According to ML-r²SCAN+U, V2Fe3PO12 [I-4] has an estimated band gap of 2.47 eV. According to ML-DFT (r2SCAN), La4IrGe3 [Pmm2] has an estimated band gap of 0.00 eV. At the ML-r²SCAN with HSE06's shift level, amorphous Hf0.58Ta0.31Ba0.11Ox (remark: a learned potential made the glass; this method failed a lab check) shows an estimated Tauc gap of 5.04 eV. At the ML-r²SCAN+rVV10 level, MgGe2Se3 [Immm] (remark: without LO-TO splitting) shows a highest zone-center phonon of 219 cm⁻¹. According to ML-DFT (r2SCAN), amorphous lanthanum silicon oxynitride (La0.55Si0.45O0.863N0.575) (remark: a learned potential made the glass) has a formation energy of -2.58 eV/atom. At the ML-RPBE level, a (11-20)-oriented Sn8Ti surface [R-3] shows an adsorption energy of O by RPBE of -0.79 eV. At the ML-DFT (r2SCAN) level, Li2GaAlTe4 [I-4] shows a mean lattice thermal conductivity with one isotope of each element at 300 K by the Boltzmann equation in r2SCAN of 6.0 W/(m K). According to ML-DFT (r2SCAN), Sc and Au on each other's sites in Sc3Pd7Au2 [Cmmm] (charge: 0) has an energy to exchange two nearby atoms of 1.34 eV.